Estimates for ideal, clean interfaces

ML-estimated r2SCAN+rVV10 run on film of MoP(101̄0) on RbCaF₃(110) (remark: this method failed a lab check: work of separation) finished: W_sep = 0.52 J m-2
ML-estimated r2SCAN+rVV10 run on F-43m CdS(100) on Pnma SrZrO3(101) finished: W_sep = 1.14 J m-2
ML-estimated r2SCAN+rVV10 run on film of BaMoO₃(100) on IrSi(011) finished: W_sep = 2.19 J m-2
ML-estimated r2SCAN+rVV10 run on Fddd TiGe2(010) on P63/mmc Re(10-10) finished: W_sep = 3.7 J m-2
ML-estimated r2SCAN+rVV10 run on I4/m Ti4O5(001) on P-6m2 MoC(10-10) finished: W_sep = 4.92 J m-2
ML-estimated r2SCAN+rVV10 run on Pt(111) on top of Ti-terminated TiB₂(0001) (aluminium diboride type) (remark: this method has passed no lab check, and failed one on pairs that react) finished: W_sep = 6.38 J m-2
ML-estimated r2SCAN+rVV10 run on R-3c LaCuO3(01-12) on Pbcn CaNb2O6(100) (remark: this method failed a lab check: work of separation) finished: W_sep = 1.37 J m-2
ML-estimated r2SCAN+rVV10 run on Pa-3 SrN2O6(111) on P63mc ZnO(0001)A finished: W_sep = 1.01 J m-2
ML-estimated r2SCAN+rVV10 run on Fm-3m Co(100) on P42/ncm AuBr(001) (remark: this method failed a lab check: work of separation) finished: W_sep = 0.88 J m-2
ML-estimated r2SCAN+rVV10 run on film of CoGa₃(111) on MgPd(111) finished: W_sep = 2.93 J m-2
ML-estimated r2SCAN+rVV10 run on film of LaTe(100) on Ni₃Sn₄(001) finished: W_sep = 1.39 J m-2
ML-estimated r2SCAN+rVV10 run on film of NbGe₂(101̄1) on Li(100) finished: W_sep = 2.18 J m-2
ML-estimated r2SCAN+rVV10 run on film of ScNbO₄(110) on CaPtO₃(110) finished: W_sep = 2.55 J m-2
ML-estimated r2SCAN+rVV10 run on film of BaAl₂O₄(0001) on MgTiO₃(0001) finished: W_sep = 3.2 J m-2
ML-estimated r2SCAN+rVV10 run on film of Fe₄N(100) on LaS(100) finished: W_sep = 1.93 J m-2
ML-estimated r2SCAN+rVV10 run on Cmcm TiSi2(021) on P-3m1 CaI2(0001) (remark: this method failed a lab check: work of separation) finished: W_sep = 0.2 J m-2
ML-estimated r2SCAN+rVV10 run on F-43m TiPtGe(110) on I41/amd ZrSiO4(100) finished: W_sep = 1.88 J m-2
ML-estimated r2SCAN+rVV10 run on film of Ti₂GaC(0001) on NaScO₂(0001) (remark: this method failed a lab check: work of separation) finished: W_sep = 0.73 J m-2
ML-estimated r2SCAN+rVV10 run on film of ScPt(110) on cubic ZnS(110) (remark: this method failed a lab check: work of separation) finished: W_sep = 1.33 J m-2
ML-estimated r2SCAN+rVV10 run on film of NiAl(111) on PdSi(101) finished: W_sep = 3.24 J m-2
ML-estimated r2SCAN+rVV10 run on V(110) on top of Ta₂O₅(110) (B-type pentoxide type) (remark: this method failed a lab check: a work of adhesion's change between two substrates) finished: W_sep = 2.49 J m-2
ML-estimated r2SCAN+rVV10 run on Pm-3m CuAu3(100) on Pnma TiB(210) finished: W_sep = 3.59 J m-2
ML-estimated r2SCAN+rVV10 run on film of rhombohedral Al₂O₃(011̄2) on ZnO₂H₂(001) finished: W_sep = 2.23 J m-2
ML-estimated r2SCAN+rVV10 run on film of YPt₃(100) on Hf₂N₂S(011̄1) (remark: this method failed a lab check: work of separation) finished: W_sep = 1.97 J m-2
ML-estimated r2SCAN+rVV10 run on film of Ta₂N(112̄1̄) on ZnF₂(101) (remark: this method failed a lab check: work of separation) finished: W_sep = 1.83 J m-2
ML-estimated r2SCAN+rVV10 run on film of FeRh(110) on CoSi(100) finished: W_sep = 3.92 J m-2
ML-estimated r2SCAN+rVV10 run on film of V₂GaC(0001) on InP(111)B (remark: this method failed a lab check: work of separation) finished: W_sep = 3.82 J m-2
ML-estimated r2SCAN+rVV10 run on film of MnIr(112) on RuSi(110) (remark: this method failed a lab check: work of separation) finished: W_sep = 4.25 J m-2
ML-estimated r2SCAN+rVV10 run on Pm-3m RuAl(100) on F-43m GaSb(100) (remark: this method failed a lab check: work of separation) finished: W_sep = 4.08 J m-2
ML-estimated r2SCAN+rVV10 run on film of AlTi₄N₃(0001) on Nb₃Pt(100) finished: W_sep = 5.01 J m-2
ML-estimated r2SCAN+rVV10 run on film of Ti₂N(111) on PbCl₂(100) (remark: this method failed a lab check: work of separation) finished: W_sep = 1.85 J m-2
ML-estimated r2SCAN+rVV10 run on film of HfO₂(010) (Pbca) on NiSi₃P₄(102) finished: W_sep = 1.73 J m-2